A fitted model's guesses for known or invented materials:

C (0001) [P6₃/mmc] on LaP (100) [Fm-3m] | ML-r2SCAN+rVV10 (remark: this method failed a lab check) | work per unit area to separate the interface into two free surfaces 0.37 J/m²
amorphous Pb65Cu24Sc11 oxynitride with 10% N | ML-r2SCAN with HSE06's shift (remark: a learned potential made the glass; this method failed a lab check) | estimated Tauc optical gap 2.71 eV
two-layer AgTe slab | ML-r2SCAN+rVV10 (remark: this method failed a lab check) | energy per unit area required to separate the layers 0.366 J/m²
orthorhombic CsErCdTe₃ [Cmcm, no. 63], V_Cd center | ML-DD-RSH-CAM (remark: further charges may be stable; 4f levels left out) | (0/+) donor level above the valence band 0.26 eV
amorphous SiLaAlOx (Si:La:Al = 53:30:17) | ML-DFT-r2SCAN (remark: a learned potential made the glass) | formation energy -3.22 eV/atom
amorphous Si-Al-Ca-O-N (cation ratio Si:Al:Ca = 38:32:30, N/(N+O) = 0.31) | ML-r2SCAN+rVV10 (remark: a learned potential made the glass) | formation energy -2.59 eV/atom
tetragonal Pt₉AuAg₂ [P4/mmm, no. 123] | ML-DFT-r2SCAN | estimated VBM–CBM gap 0.00 eV
Tc7Ni9 [I4/mmm], (101) surface | ML-DFT-r2SCAN | surface energy 2.68 J/m²